Estimates for ideal, clean interfaces

compound & functional & remark & ideal work of separation (W$_{sep}$) [J m⁻²] \\
\hline
TaIr$_{3}$(100) [Pm$\bar{3}$m]/Ni(100) [Fm$\bar{3}$m] & ML-r²SCAN+rVV10 & - & 5.5 \\
Fddd TiSi2(010) on P63/mmc Ru(10-10) & ML-r²SCAN+rVV10 & - & 5.3 \\
Fm-3m Au(110) on Pa-3 PtP2(110) & ML-r²SCAN+rVV10 & this method failed a lab check: work of separation & 2.6 \\
P42/mnm RuO2(101) on I4/mmm KAgO(110) & ML-r²SCAN+rVV10 & this method failed a lab check: work of separation & 0.9 \\